a-Sr$_{0.53}$Si$_{0.33}$Al$_{0.14}$O$_{1.4}$
functional: ML-r²SCAN+rVV10
remark: a learned potential made the glass
formation energy: -3.25 eV/atom

amorphous Co74Fe16P10
functional: ML-r2SCAN
remark: a learned potential made the glass
formation energy: -0.01 eV/atom

amorphous Si74Zr18Ta8 oxide
functional: ML-r²SCAN+rVV10
remark: a learned potential made the glass
formation energy: -3.07 eV/atom

amorphous Ge20Se69Te11
functional: ML-r²SCAN+rVV10
remark: a learned potential made the glass
formation energy: -0.09 eV/atom

amorphous Sn50Ti38P12 oxide
functional: ML-r²SCAN+rVV10
remark: a learned potential made the glass
formation energy: -2.42 eV/atom

a-Si$_{0.66}$Y$_{0.29}$Nb$_{0.05}$O$_{1.88}$
functional: ML-r²SCAN+rVV10
remark: a learned potential made the glass
formation energy: -3.21 eV/atom

a-B$_{0.43}$N$_{0.42}$H$_{0.09}$C$_{0.06}$ (density 2.497 g/cm³)
functional: ML-r²SCAN+rVV10
remark: a learned potential made the glass
formation energy: -0.75 eV/atom

a-Sb$_{33}$Se$_{67}$
functional: ML-r²SCAN+rVV10
remark: a learned potential made the glass
formation energy: -0.13 eV/atom

amorphous Al72Y28 oxide
functional: ML-r²SCAN+rVV10
remark: a learned potential made the glass
formation energy: -3.42 eV/atom

a-As$_{21}$Ge$_{13}$Te$_{66}$
functional: ML-r²SCAN+rVV10
remark: a learned potential made the glass
formation energy: 0.09 eV/atom

amorphous Ta28Sb28Sn22Se22
functional: ML-r²SCAN+rVV10
remark: a learned potential made the glass
formation energy: -0.13 eV/atom

a-Ge$_{0.7}$N$_{0.16}$H$_{0.14}$ (density 2.617 g/cm³)
functional: ML-r²SCAN+rVV10
remark: a learned potential made the glass
formation energy: 0.18 eV/atom

a-Si$_{0.58}$La$_{0.19}$Ti$_{0.14}$Al$_{0.09}$O$_x$N$_y$ (N/(N+O) = 0.18)
functional: ML-r²SCAN+rVV10
remark: a learned potential made the glass
formation energy: -2.84 eV/atom

amorphous Ge11In76Sc13
functional: ML-r²SCAN+rVV10
remark: a learned potential made the glass
formation energy: -0.07 eV/atom

a-Se$_{17}$Si$_{29}$Te$_{54}$
functional: ML-r²SCAN+rVV10
remark: a learned potential made the glass
formation energy: -0.06 eV/atom

Co$_{69}$P$_{24}$Ta$_7$ metallic glass
functional: ML-r2SCAN
remark: a learned potential made the glass
formation energy: -0.21 eV/atom

amorphous Al72Zn19P9 oxide
functional: ML-r²SCAN+rVV10
remark: a learned potential made the glass
formation energy: -2.89 eV/atom

amorphous Al50In28Te22
functional: ML-r²SCAN+rVV10
remark: a learned potential made the glass
formation energy: -0.08 eV/atom

a-Zn$_{0.61}$Ge$_{0.18}$W$_{0.12}$Al$_{0.09}$O$_{1.465}$
functional: ML-r²SCAN+rVV10
remark: a learned potential made the glass
formation energy: -1.90 eV/atom

a-B$_{49}$H$_{12}$Mg$_{39}$ (density 2.640 g/cm³)
functional: ML-r²SCAN+rVV10
remark: a learned potential made the glass
formation energy: 0.14 eV/atom

a-(TiO2)0.895(Nb2O5)0.053(SiO2)0.053
functional: ML-r²SCAN+rVV10
remark: a learned potential made the glass
formation energy: -3.23 eV/atom

amorphous Si36As34Se30
functional: ML-r²SCAN+rVV10
remark: a learned potential made the glass
formation energy: -0.11 eV/atom

amorphous La35Nb32Ta22Ge11 oxide
functional: ML-r²SCAN+rVV10
remark: a learned potential made the glass
formation energy: -3.13 eV/atom

a-B$_{42}$Zr$_{58}$
functional: ML-r2SCAN
remark: a learned potential made the glass
formation energy: -0.35 eV/atom